Task: estimate the ML-DD-RSH-CAM result for an interstitial Li atom (Li$_\text{i}$) in hexagonal ordered W$_{0.5}$Mo$_{0.5}$S$_{2}$ (P-6m2) (remark: further charges may be stable).
Answer: (0/+) level relative to the valence band maximum 1.25 eV

Q: What does ML-r2SCAN+rVV10 give for tetragonal CuGaInO$_{4}$ (I4$_{1}$/amd) (at T = 300 K)?
A: The isotopically pure lattice thermal conductivity is 11.6 W/m·K.

Q: What does ML-r²SCAN give for hexagonal GdHSe (P-6m2) (at T = 300 K)?
A: The isotopically pure lattice thermal conductivity is 23.2 W/m·K.

Task: estimate the ML-r2SCAN+U result for monoclinic Ni$_{5}$Ga$_{5}$Zn$_{3}$Ca$_{2}$O$_{20}$ (C2/c) (remark: without LO-TO splitting).
Answer: top zone-centre optical mode 710 1/cm

Q: What does ML-DD-RSH-CAM give for interstitial Lu in BaLu2O4 (Pnma) (remark: further charges may be stable)?
A: The (0/+) level relative to the valence band maximum is 5.51 eV.

Task: estimate the ML-r²SCAN result for the dilute limit of Pt doping in cubic Sc (Im-3m).
Answer: enthalpy of dissolution of the solute from its elemental form -2.36 eV

Q: What does ML-r2SCAN+D3 give for a-Te-S-As (30 at.% S and 25 at.% As, balance Te) (remark: a learned potential made the glass)?
A: The formation energy is 0.05 eV atom⁻¹.

Q: What does ML-r2SCAN+rVV10 with HSE06 band edges give for interstitial Se (Se$_\text{i}$) in orthorhombic GaZnCuSe$_{3}$ (C222$_{1}$) (remark: further charges may be stable)?
A: The (0/+) level relative to the valence band maximum is 0.22 eV.

Q: What does ML-r²SCAN give for monoclinic Sc$_{2}$Si$_{2}$O$_{7}$ (C2/m)?
A: The ion-clamped dielectric constant is 3.33.

Task: estimate the ML-HSE06 result for the orthorhombic Ga$_{2}$Na$_{2}$SiS$_{6}$(331) surface (Fdd2) (from the bulk band edges).
Answer: ionization potential 6.87 eV

Task: estimate the ML-r²SCAN result for amorphous Hf55Ni32Ge8Au5 oxide (remark: a learned potential made the glass).
Answer: static dielectric constant ε$_{0}$ 16.8

Task: estimate the ML-r2SCAN+rVV10 result for rhombohedral MgB$_{2}$Se$_{4}$ (R-3m).
Answer: effective hole mass 1.06 mₑ

Q: What does ML-r²SCAN give for TaFeP4 (Cm)?
A: The plasma energy ħω_p is 1.95 eV.

Task: estimate the ML-r2SCAN+rVV10 result for the rock-salt CrTe(100) surface.
Answer: γ$_{surf}$ 0.49 J m⁻²

Q: What does ML-HSE06 give for KNaB2Cl8 (R-3)?
A: The estimated E$_{gap}$ is 7.41 eV.

Task: estimate the ML-r²SCAN result for the Cu(Mg) alloy at 650 K.
Answer: segregation free energy at grain boundaries (ΔF$_{seg}$) -0.46 eV

Q: What does ML-r2SCAN+rVV10 with HSE06 band edges give for 1L GaSe/Pd(110) (remark: this method failed a lab check)?
A: The n-type Schottky barrier is 1.19 eV.

Q: What does ML-HSE06+SOC give for a GaAs$_{1-x}$Sb$_{x}$ (x = 0.9375)/AlSb heterostructure on InAs$_{0.375}$Sb$_{0.625}$(001) (remark: this method failed a lab check)?
A: The electron barrier from GaAs$_{0.0625}$Sb$_{0.9375}$ into AlSb is 0.75 eV.

Q: What does ML-r2SCAN+rVV10 give for 1L PbI$_{2}$/Mg(10-10)?
A: The ideal work of separation (unrelaxed) is 0.21 J m⁻².

Q: What does ML-r²SCAN give for orthorhombic ZnNiTa (Pmma)?
A: The estimated E$_{gap}$ is 0.00 eV.

Q: What does ML-HSE06 give for the (103) surface of SrMgF4 (I41/a) (from the bulk band edges)?
A: The ionization potential is 10.12 eV.

Q: What does ML-r²SCAN give for RaNb2O6 (C2221)?
A: The static k value is 46.8.

Task: estimate the ML model of a dielectric-dependent hybrid+SOC result for a β-(Al$_{x}$Ga$_{1-x}$)$_{2}$O$_{3}$ (x = 0.625)/β-Al$_{1.25}$In$_{0.5}$Ga$_{0.25}$O$_{3}$ heterostructure on β-Al$_{0.5}$Ga$_{1.5}$O$_{3}$(010) (remark: this method failed a lab check).
Answer: hole barrier from β-Al$_{1.25}$Ga$_{0.75}$O$_{3}$ into β-Al$_{1.25}$In$_{0.5}$Ga$_{0.25}$O$_{3}$ 0.06 eV

Task: estimate the ML-r2SCAN with hybrid band edges result for amorphous La0.9Ga0.1O1.5 on 4H-SiC (remark: a learned potential made the glass; this method failed a lab check).
Answer: conduction-edge offset (La$_{0.9}$Ga$_{0.1}$O$_{1.5}$ minus 4H-SiC) 0.17 eV